# Output of a DFT surrogate for known or invented materials (not first-principles results)

Calculations on an Os3Cr gate on SiO2 with ML-DFT (r2SCAN) (remark: a learned potential made the glass; this method failed a lab check) yield an effective metal work function of 4.5 eV.
Calculations on a sulfur antisite on the praseodymium site in Pr$_{2}$Si$_{2}$S$_{7}$ (#14) (in the growth that favours it most) with ML-r2SCAN+rVV10 with HSE06 band edges (remark: further charges may be stable) yield a defect formation energy E^f for a mid-gap Fermi level of 1.2 eV.
With ML-r2SCAN with hybrid band edges, we obtain for monolayer WS2 covered by SiGeO4 (remark: a learned potential made the glass; this method failed a lab check) a conduction-edge offset (SiGeO4 minus WS2) of 1.5 eV.
Calculations on Na2Cr2US6 (C2/m) with ML-r2SCAN and HSE06 yield a static k value of 11.